Rough figures, taken from calculations and perturbed at random

4H-SiC (P6<sub>3</sub>mc, hexagonal), Al on the Si site complexed with vanadium on the Si site by approximate HSE06 -> complex binding energy for (Al<sub>Si</sub>–vanadium<sub>Si</sub>)<sup>-2</sup> formed from Al<sub>Si</sub><sup>-1</sup> + vanadium<sub>Si</sub><sup>-1</sup> (energy released on pairing) -0.68 eV
diamond cubic Si, B_Si substitution paired with a Zn atom occupying a Si site by approximate HSE06 -> binding energy of the pair in charge state 0 0.33 eV
monoclinic HfO2, Zr on the Hf sublattice in the first coordination shell of a single Hf vacancy by approximate HSE06 (remark: the host may rearrange around Zr_Hf–v_Hf(+1); a lower state of Zr_Hf–v_Hf(+1) may be missing; v_Hf(+1) can rearrange into a lower defect; the host may rearrange around v_Hf(+1); a lower state of v_Hf(+1) may be missing) -> binding energy (positive if they attract) (Fermi level at the host's own trapped hole's level) -0.16 eV
zinc-blende GaAs (F-43m), nearest-neighbour configuration of substitutional O on the As site and one Sn atom in place of a host Ga atom by approximate HSE06 -> position of the +2/0 level above the VBM 0.57 eV
wurtzite GaN, interstitial N atom as a nearest neighbour of the Sn_Ga substitutional defect by approximate HSE06 -> position of the +1/0 level above the VBM 1.5 eV
wurtzite AlN, nearest-neighbor pair of a vacant aluminum site and yttrium replacing an aluminum atom by approximate HSE06 (remark: Y_Al–v_Al can rearrange into a lower defect) -> ε(0/-1) − E_V 1.93 eV
BN, Sn on the B site paired with a B vacancy [-2], zinc-blende by approximate r2SCAN -> migration barrier (in all three dimensions) 4.03 eV
alpha-BeO, B_Be-V_O pair by approximate HSE06 (remark: B_Be–v_O(-5) can rearrange into a lower defect; B_Be–v_O(-5) is lower with its parts further apart; some electrons of B_Be–v_O(-5) may be the host's own; B_Be–v_O(-5) may not be converged; B_Be–v_O can rearrange into a lower defect) -> binding energy (positive if they attract) (B_Be(-3) + v_O(-2) → B_Be–v_O(-5)) 0.53 eV
GeO2, S_int(+2), rutile by approximate HSE06 -> kinetic barrier to long-range diffusion (along [1 1 0]) 2.21 eV
La2O3 (P-3m1), Ti(La) diffusing via V(La), q = -2, hexagonal by approximate r2SCAN -> activation energy for migration (within the (0 0 1) plane) 2.28 eV
ZnTe (F-43m), missing zinc atom by approximate HSE06 -> 0/-1 thermodynamic level below the CBM 1.95 eV
c-In2O3, C at an O site next to C in place of one O atom by approximate HSE06 (remark: a level of C_O–C_O may be missing) -> +4/+2 transition level relative to the CBM (downward) 0.92 eV
alpha-quartz SiO2 (P3221), S on O's site next to interstitial K by approximate HSE06 (remark: S_O–K_i(+2) is lower with its parts further apart; S_O–K_i(+1) is lower with its parts further apart) -> +2/+1 charge-state transition energy above the VBM 0.53 eV
InGaZnO4 (P2/m), first-neighbour pair formed by Hf substituting for In and the Hf_In substitutional defect, an ordered alloy by approximate HSE06 -> association energy for Hf_In(+1) + Hf_In(+1) → Hf_In–Hf_In(+2) -0.2 eV
θ-Al2O3 (C2/m), vacant O site in the first coordination shell of Si at a site normally held by Al by approximate HSE06 (remark: Si_Al–v_O(-4) can rearrange into a lower defect; some electrons of Si_Al–v_O(-4) may be the host's own; Si_Al–v_O(-4) may not be converged) -> binding energy (positive if they attract) (Si_Al(-1) + v_O(-1) + 2 e⁻ → Si_Al–v_O(-4)) 1.91 eV
bixbyite Y2O3, Ca on Y's site next to Zr on Y's site by approximate HSE06 -> transition level above valence band (-1/-2) 5.72 eV
ZrSiO4 (I41/amd), P on the Si sublattice directly beside the H interstitial by approximate HSE06 -> transition level above valence band (+2/0) 4.1 eV
β-Ga2O3, 1NN complex of a single O interstitial with the In_Ga substitutional defect by approximate HSE06 -> complex binding energy for total charge 0 -0.16 eV
cubic AlAs, carbon in place of one arsenic atom next to oxygen substituting for arsenic by approximate HSE06 -> depth of the 0/-2 level below the CBM 0.1 eV
Hf0.5Zr0.5O2 in hafnia's polar orthorhombic form, with Hf and Zr in alternate (001) planes, complex of Mg at a Hf site and Ti replacing a Hf atom by approximate HSE06 -> binding energy associated with Mg_Hf(-2) + Ti_Hf(-2) → Mg_Hf–Ti_Hf(-4) -0.19 eV
monoclinic ZrO2, La on Zr's site next to interstitial F by approximate HSE06 (remark: F_i can rearrange into a lower defect) -> binding energy (positive if they attract) (Fermi level at mid-gap) 0.01 eV
β-Si3N4, N vacancy by approximate HSE06 -> ε(-2/-3) referenced to the valence band edge 5.15 eV